Estimates for ideal, clean interfaces

Task: estimate the ML-r2SCAN+rVV10 result for NiMnSb(111) (F-43m) on Gd2BiO2(101) (I4/mmm).
Answer: work of separation W_sep 2.12 J/m^2